Machine-learning estimates, not calculations

Within ML-estimated r²SCAN+rVV10, P63/mcm Ti5Si3 (0001) deposited on Im-3m V (110) is found to have a work of interfacial separation of 4.5 J m⁻².
Within ML-estimated r²SCAN+rVV10, Im-3m W (110) deposited on C2/m In2Si2O7 (010) (remark: this method failed a lab check: work of separation) is found to have a work of interfacial separation of 2.3 J m⁻².
Within ML-estimated r²SCAN+rVV10, Fm-3m AcH2 (111) deposited on P63/mmc Mg (0001) is found to have a work of interfacial separation of 1.1 J m⁻².
Within ML-estimated r²SCAN+rVV10, Im-3m Cr (100) deposited on P63/mmc BaAgP (10-12) (remark: this method failed a lab check: work of separation) is found to have a work of interfacial separation of 1.6 J m⁻².
Pmmn Cu3Al (001) deposited on I4/mmm Ba2ZrO4 (001) was studied in ML-estimated r²SCAN+rVV10 (remark: this method failed a lab check: work of separation), where its work of interfacial separation equals 1.4 J m⁻².
Within ML-estimated r²SCAN+rVV10, Pnma Cr3C2 (001) deposited on P63/mcm Nb5N6 (10-12) is found to have a work of interfacial separation of 3.5 J m⁻².
Pnma SrNbO3 (010) deposited on Pnnm OsP2 (101) was studied in ML-estimated r²SCAN+rVV10 (remark: this method failed a lab check: work of separation), where its work of interfacial separation equals 2.2 J m⁻².
Cmcm YGe (001) deposited on Pnnm Pd2B (010) was studied in ML-estimated r²SCAN+rVV10, where its work of interfacial separation equals 2.5 J m⁻².
Fm-3m Pb (110) deposited on I-42m Cu2ZnGeSe4 (101) was studied in ML-estimated r²SCAN+rVV10 (remark: this method failed a lab check: work of separation), where its work of interfacial separation equals 1 J m⁻².
I4/mcm Pt3Ge (101) deposited on P4/nmm NdOCl (001) was studied in ML-estimated r²SCAN+rVV10 (remark: this method failed a lab check: work of separation), where its work of interfacial separation equals 0.5 J m⁻².
Within ML-estimated r²SCAN+rVV10, C2/m Ni3Sn4 (001) deposited on R-3m Bi4Se3 (0001) is found to have a work of interfacial separation of 0.8 J m⁻².
Pm-3m ZrIr3 (110) deposited on Pm-3n Mo3Si (110) was studied in ML-estimated r²SCAN+rVV10, where its work of interfacial separation equals 6.3 J m⁻².
Fm-3m Rb2S (110) deposited on Pbam Bi2Al4O9 (010) was studied in ML-estimated r²SCAN+rVV10, where its work of interfacial separation equals 0.7 J m⁻².
Within ML-estimated r²SCAN+rVV10, Mg(0001) on VC(110) (rock salt structure) (remark: this method has passed no lab check, and failed one on pairs that react) is found to have a work of separation (WoS) of 3.2 J m⁻².
Within ML-estimated r²SCAN+rVV10, I4/mmm MoSi2 (110) deposited on P6/mmm MgB2 (0001) is found to have a work of interfacial separation of 4.2 J m⁻².
Within ML-estimated r²SCAN+rVV10, Fd-3m LaRh2 (100) deposited on F-43m AlP (110) (remark: this method failed a lab check: work of separation) is found to have a work of interfacial separation of 2.2 J m⁻².
Mo(110) on GaPO4(01−12) (berlinite structure) was studied in ML-estimated r²SCAN+rVV10 (remark: this method failed a lab check: a work of adhesion's change between two substrates), where its work of separation (WoS) equals 1.8 J m⁻².
P-3m1 Mg3Sb2 (0001) deposited on R-3m YOF (01-12) was studied in ML-estimated r²SCAN+rVV10, where its work of interfacial separation equals 1 J m⁻².
P63/mmc Cr2AlC(10-10) on P63/mmc Ta4AlC3(0001) was studied in ML-estimated r²SCAN+rVV10, where its work of interfacial separation equals 3 J m⁻².
Pnnm NiSb2 (010) deposited on Fm-3m BaF2 (110) was studied in ML-estimated r²SCAN+rVV10 (remark: this method failed a lab check: work of separation), where its work of interfacial separation equals 0.2 J m⁻².
Pnma Ni2Si (001) deposited on Pmmn Cu3Sn (100) was studied in ML-estimated r²SCAN+rVV10, where its work of interfacial separation equals 2.9 J m⁻².
P63/mmc NbSe2 (0001) deposited on F-43m ZrCoBi (110) was studied in ML-estimated r²SCAN+rVV10 (remark: this method failed a lab check: work of separation), where its work of interfacial separation equals 1.5 J m⁻².
Within ML-estimated r²SCAN+rVV10, P63/mmc Zr3Al3C5 (0001) deposited on Fm-3m Li3Sb (111) (remark: this method failed a lab check: work of separation) is found to have a work of interfacial separation of 1.2 J m⁻².
Pnma MoO3(100) on P-3m1 MgO2H2(0001) was studied in ML-estimated r²SCAN+rVV10, where its work of interfacial separation equals 0.5 J m⁻².
P63/mmc YSF (10-10) deposited on I4/m Ba2CaWO6 (001) was studied in ML-estimated r²SCAN+rVV10, where its work of interfacial separation equals 0.7 J m⁻².
Fddd TiGe2 (111) deposited on P-6m2 WC (10-10) was studied in ML-estimated r²SCAN+rVV10, where its work of interfacial separation equals 2.7 J m⁻².
C2/m CoGe (001) deposited on Pm-3m TiIr3 (100) was studied in ML-estimated r²SCAN+rVV10, where its work of interfacial separation equals 4.9 J m⁻².
I-42d ZnGeAs2 (100) deposited on Pm-3m KMgH3 (100) was studied in ML-estimated r²SCAN+rVV10, where its work of interfacial separation equals 0.9 J m⁻².
Within ML-estimated r²SCAN+rVV10, Im-3m Ta (100) deposited on I-42d CuPN2 (101) (remark: this method failed a lab check: work of separation) is found to have a work of interfacial separation of 4 J m⁻².
Within ML-estimated r²SCAN+rVV10, Pbcn W2C (111) deposited on Pm-3m LaPb3 (100) is found to have a work of interfacial separation of 2.6 J m⁻².
Within ML-estimated r²SCAN+rVV10, Fddd BaAu2P4 (001) deposited on Pnnm RuSb2 (110) is found to have a work of interfacial separation of 1.3 J m⁻².
Pm-3m Ba3SnO (111) deposited on Im-3m Mo (110) was studied in ML-estimated r²SCAN+rVV10, where its work of interfacial separation equals 2.1 J m⁻².